Within ML-r2SCAN with HSE06's shift, amorphous 38GeO2-21SnO2-20WO3-21ZnO (mol%) (remark: a learned potential made the glass; this method failed a lab check) is found to have an estimated Eg (Tauc) of 3.98 eV. amorphous 90CaO-10SiO2 (mol%) was studied in ML-r2SCAN with HSE06's shift (remark: a learned potential made the glass; this method failed a lab check), where its estimated Eg (Tauc) equals 4.59 eV. amorphous Zr86Si14 oxide was studied in ML-r2SCAN with HSE06's shift (remark: a learned potential made the glass; this method failed a lab check), where its estimated Eg (Tauc) equals 5.18 eV. amorphous 28.2In2O3-39.7GeO2-24.4SnO2-7.7WO3 (mol%) was studied in ML-r2SCAN with HSE06's shift (remark: a learned potential made the glass; this method failed a lab check), where its estimated Eg (Tauc) equals 2.98 eV. amorphous Hf84Sr8Te8 oxide was studied in ML-r2SCAN with HSE06's shift (remark: a learned potential made the glass; this method failed a lab check), where its estimated Eg (Tauc) equals 4.72 eV. a-Ag24P36Se40 was studied in ML-r2SCAN with HSE06's shift (remark: a learned potential made the glass; this method failed a lab check), where its estimated Eg (Tauc) equals 1.05 eV. Within ML-r2SCAN with HSE06's shift, a-Ge9Te65Se26 (remark: a learned potential made the glass; this method failed a lab check) is found to have an estimated Eg (Tauc) of 0.69 eV. amorphous 56.5SiO2-24.1PbO-14.7ZrO2-4.7Al2O3 (mol%) was studied in ML-r2SCAN with HSE06's shift (remark: a learned potential made the glass; this method failed a lab check), where its estimated Eg (Tauc) equals 4.78 eV. Within ML-r2SCAN with HSE06's shift, a-S34Ag12Se54 (remark: a learned potential made the glass; this method failed a lab check) is found to have an estimated Eg (Tauc) of 1.03 eV. a-P13Se61S17Te9 was studied in ML-r2SCAN with HSE06's shift (remark: a learned potential made the glass; this method failed a lab check), where its estimated Eg (Tauc) equals 1.38 eV. amorphous 51.4TiO2-34.3SiO2-14.3Al2O3 (mol%) was studied in ML-r2SCAN with HSE06's shift (remark: a learned potential made the glass; this method failed a lab check), where its estimated Eg (Tauc) equals 4.35 eV. Within ML-r2SCAN with HSE06's shift, a-Sb55Te36Se9 (remark: a learned potential made the glass; this method failed a lab check) is found to have an estimated Eg (Tauc) of 0.45 eV. amorphous 53.6Ta2O5-25La2O3-21.4ZrO2 (mol%) was studied in ML-r2SCAN with HSE06's shift (remark: a learned potential made the glass; this method failed a lab check), where its estimated Eg (Tauc) equals 4.91 eV. Within ML-r2SCAN with HSE06's shift, amorphous Zr73Al17Ba10 oxide (remark: a learned potential made the glass; this method failed a lab check) is found to have an estimated Eg (Tauc) of 5.25 eV. Within ML-r2SCAN with HSE06's shift, amorphous 75.3SnO2-7.3La2O3-12.4ZnO-5.1Al2O3 (mol%) (remark: a learned potential made the glass; this method failed a lab check) is found to have an estimated Eg (Tauc) of 2.80 eV. a-Si0.6Ge0.4O1.31N0.46 was studied in ML-r2SCAN with HSE06's shift (remark: a learned potential made the glass; this method failed a lab check), where its estimated Eg (Tauc) equals 4.48 eV. Within ML-r2SCAN with HSE06's shift, amorphous Ni47Te34Li19 oxynitride with 47% N (remark: a learned potential made the glass; this method failed a lab check) is found to have an estimated Eg (Tauc) of 2.54 eV. amorphous Si83Mg17 oxide was studied in ML-r2SCAN with HSE06's shift (remark: a learned potential made the glass; this method failed a lab check), where its estimated Eg (Tauc) equals 6.79 eV. Within ML-r2SCAN with HSE06's shift, amorphous Cu61B34Ga5 oxide (remark: a learned potential made the glass; this method failed a lab check) is found to have an estimated Eg (Tauc) of 3.75 eV. Within ML-r2SCAN with HSE06's shift, a-Ge22As25Se53 (remark: a learned potential made the glass; this method failed a lab check) is found to have an estimated Eg (Tauc) of 1.43 eV. Within ML-r2SCAN with HSE06's shift, amorphous 58.7Al2O3-22.2TiO2-19ZrO2 (mol%) (remark: a learned potential made the glass; this method failed a lab check) is found to have an estimated Eg (Tauc) of 4.41 eV. amorphous 49TiO2-27SiO2-24HfO2 (mol%) was studied in ML-r2SCAN with HSE06's shift (remark: a learned potential made the glass; this method failed a lab check), where its estimated Eg (Tauc) equals 4.31 eV. Within ML-r2SCAN with HSE06's shift, amorphous Si44In38Hf18 oxynitride with 50% N (remark: a learned potential made the glass; this method failed a lab check) is found to have an estimated Eg (Tauc) of 3.15 eV. Within ML-r2SCAN with HSE06's shift, amorphous 96HfO2-4TiO2 (mol%) (remark: a learned potential made the glass; this method failed a lab check) is found to have an estimated Eg (Tauc) of 4.76 eV.